tetragonal ZnAl2GeN4 (space group I-42m), F_{i} center by an ML model of the study of a defect (r2SCAN, against HSE06's band edges) (remark: further charges may be stable) -> defect formation energy at mid-gap under the most favorable growth conditions 5.01 eV
monoclinic Sr2BiSbO6 (space group C2/m), Bi_{i} center, in the growth environment that most promotes this defect by ML-r2SCAN with HSE06 band edges (remark: further charges may be stable) -> defect formation energy with E_F halfway between the VBM and CBM 4.62 eV
La2(SeO3)3 (space group Pnma), Zr on La's site, in the growth that favours it most by ML-r2SCAN with HSE06 band edges (remark: further charges may be stable) -> defect formation energy with E_F halfway between the VBM and CBM 1.95 eV
rhombohedral Zn3InPTe3 (space group R3m), Zn_{i} center, in the growth environment that most promotes this defect by ML-r2SCAN+rVV10 with HSE06 band edges (remark: further charges may be stable) -> defect formation energy with E_F halfway between the VBM and CBM 2.13 eV
trigonal SrMg2S3 (space group P-3m1), Li_{Mg} center, in the growth environment that most promotes this defect by ML-r2SCAN with HSE06 band edges (remark: further charges may be stable) -> defect formation energy with E_F halfway between the VBM and CBM -0.40 eV
Na2ZrSiO5 (space group P21/c), Ni on Zr's site, in the growth that favours it most by ML-r2SCAN with HSE06 band edges (remark: further charges may be stable) -> defect formation energy with E_F halfway between the VBM and CBM 0.48 eV
triclinic FeTi3O7 (space group P-1), V_{Ti} center, in the growth environment that most promotes this defect by ML-r2SCAN with HSE06 band edges (remark: further charges may be stable) -> defect formation energy with E_F halfway between the VBM and CBM 0.96 eV
orthorhombic ordered Mg0.5Hg0.5As2 (space group F222), As_{Mg} center, in the growth environment that most promotes this defect by ML-r2SCAN with HSE06 band edges (remark: further charges may be stable) -> defect formation energy with E_F halfway between the VBM and CBM 0.97 eV
orthorhombic osmium sesquisilicide (Os2Si3) (space group Pbcn), Fe_{Si} center, in the growth environment that most promotes this defect by ML-r2SCAN with HSE06 band edges (remark: further charges may be stable) -> defect formation energy with E_F halfway between the VBM and CBM 1.90 eV
rhombohedral ordered ZnTe0.75Se0.25 (space group R3m), N_{Se} center, in the growth environment that most promotes this defect by ML-r2SCAN+rVV10 with HSE06 band edges (remark: further charges may be stable) -> defect formation energy with E_F halfway between the VBM and CBM 1.52 eV
trigonal SrCa2Sb2 (space group P-3m1), V_{Sr} center, in the growth environment that most promotes this defect by ML-r2SCAN+rVV10 with HSE06 band edges (remark: further charges may be stable) -> defect formation energy with E_F halfway between the VBM and CBM 1.62 eV
monoclinic BiIn2GaS6 (space group P21/m), H_{i} center, in the growth environment that most promotes this defect by ML-r2SCAN+rVV10 with HSE06 band edges (remark: further charges may be stable) -> defect formation energy with E_F halfway between the VBM and CBM 0.92 eV
tetragonal ordered W0.875Mo0.125S2 (space group I4/mmm), V_{S} center, in the growth environment that most promotes this defect by ML-r2SCAN+rVV10 with HSE06 band edges (remark: further charges may be stable) -> defect formation energy with E_F halfway between the VBM and CBM 1.89 eV
CuScO3 (space group R3c), Cu vacancy, in the growth that favours it most by ML-r2SCAN with HSE06 band edges (remark: further charges may be stable) -> defect formation energy with E_F halfway between the VBM and CBM 3.37 eV
monoclinic Sr2P2S6 (space group P21/c), H_{i} center, in the growth environment that most promotes this defect by ML-r2SCAN with HSE06 band edges (remark: further charges may be stable) -> defect formation energy with E_F halfway between the VBM and CBM 1.79 eV
orthorhombic CdBeSe2 (space group Pna21), H_{i} center, in the growth environment that most promotes this defect by ML-r2SCAN with HSE06 band edges (remark: further charges may be stable) -> defect formation energy with E_F halfway between the VBM and CBM 2.07 eV
orthorhombic gallium arsenate (GaAsO4) (space group Pnc2), Ge_{Ga} center by an ML model of the study of a defect (r2SCAN, against HSE06's band edges, with one trapped carrier's self-interaction removed) (remark: further charges may be stable) -> defect formation energy at mid-gap under the most favorable growth conditions -0.41 eV
tetragonal ordered AlAs0.5P0.5 (space group P-4m2), Ag_{Al} center, in the growth environment that most promotes this defect by ML-r2SCAN with HSE06 band edges (remark: further charges may be stable) -> defect formation energy with E_F halfway between the VBM and CBM 2.07 eV
rhombohedral Y3InO6 (space group R-3), H_{i} center by an ML model of the study of a defect (r2SCAN, against HSE06's band edges) (remark: further charges may be stable) -> defect formation energy at mid-gap under the most favorable growth conditions 0.90 eV
orthorhombic B5As3Se3 (space group Pmm2), V_{As} center, in the growth environment that most promotes this defect by ML-r2SCAN with HSE06 band edges (remark: further charges may be stable) -> defect formation energy with E_F halfway between the VBM and CBM 3.86 eV
Sr3GeO (space group Pnma), W on Ge's site, in the growth that favours it most by ML-r2SCAN+rVV10 with HSE06 band edges (remark: further charges may be stable) -> defect formation energy with E_F halfway between the VBM and CBM 3.86 eV
orthorhombic MgB2C2 (space group Cmce), Pt_{Mg} center, in the growth environment that most promotes this defect by ML-r2SCAN with HSE06 band edges (remark: further charges may be stable) -> defect formation energy with E_F halfway between the VBM and CBM 3.22 eV
hexagonal SbAsO3 (space group P-62m), Ge_{Sb} center, in the growth environment that most promotes this defect by ML-r2SCAN+rVV10 with HSE06 band edges (remark: further charges may be stable) -> defect formation energy with E_F halfway between the VBM and CBM 1.45 eV
triclinic ordered CuIn0.5Al0.5Te0.5S1.5 (space group P1), Sn_{Te} center by an ML model of the study of a defect (r2SCAN, against HSE06's band edges) (remark: further charges may be stable) -> defect formation energy at mid-gap under the most favorable growth conditions 1.67 eV
monoclinic BaS7 (space group C2), V_{S} center, in the growth environment that most promotes this defect by ML-r2SCAN+rVV10 with HSE06 band edges (remark: further charges may be stable) -> defect formation energy with E_F halfway between the VBM and CBM 0.38 eV
ScSbS3 (space group P2/m), S vacancy, in the growth that favours it most by ML-r2SCAN+rVV10 with HSE06 band edges (remark: further charges may be stable) -> defect formation energy with E_F halfway between the VBM and CBM 1.57 eV
tetragonal ordered LiCaSb0.5As0.5 (space group I-42m), V_{As} center, in the growth environment that most promotes this defect by ML-r2SCAN+rVV10 with HSE06 band edges (remark: further charges may be stable) -> defect formation energy with E_F halfway between the VBM and CBM 0.79 eV
hexagonal rubidium antimonide (Rb3Sb) (space group P63/mmc), Te_{Sb} center, in the growth environment that most promotes this defect by ML-r2SCAN+rVV10 with HSE06 band edges (remark: further charges may be stable) -> defect formation energy with E_F halfway between the VBM and CBM -0.18 eV
Pb5ZrTi4O15 (space group Cmm2), Al on Ti's site, in the growth that favours it most by ML-r2SCAN with HSE06 band edges (remark: further charges may be stable) -> defect formation energy with E_F halfway between the VBM and CBM -0.01 eV
orthorhombic CuAuIn2S4 (space group Fmm2), As_{i} center, in the growth environment that most promotes this defect by ML-r2SCAN with HSE06 band edges (remark: further charges may be stable) -> defect formation energy with E_F halfway between the VBM and CBM 2.15 eV
tetragonal Mg2HgGeSe4 (space group I-42m), Zn_{Ge} center, in the growth environment that most promotes this defect by ML-r2SCAN with HSE06 band edges (remark: further charges may be stable) -> defect formation energy with E_F halfway between the VBM and CBM 0.64 eV
monoclinic zinc pyroarsenate (Zn2As2O7) (space group C2/c), Li_{Zn} center, in the growth environment that most promotes this defect by ML-r2SCAN with HSE06 band edges (remark: further charges may be stable) -> defect formation energy with E_F halfway between the VBM and CBM 1.02 eV